calcium hexafluorozirconate (space group P2<sub>1</sub>/c) by ML-HSE06 => predicted E<sub>gap</sub> 9.14 eV
Pd3Pb2S2 (space group R-3m) by ML-HSE06 => predicted E<sub>gap</sub> 0.00 eV
MgAlON (space group Pmc2<sub>1</sub>) by ML-GW (G₀W₀@r²SCAN) => predicted E<sub>gap</sub> 5.36 eV
Sr<sub>4</sub>Si<sub>2</sub>SbP<sub>4</sub> (space group P1) by ML-HSE06 => predicted E<sub>gap</sub> 1.01 eV